ML-r²SCAN with HSE06 band edges gives O vacancy in GdTaO4 (P2/c) (remark: further charges may be stable) an acceptor ionization energy (-/0) of 5.00 eV.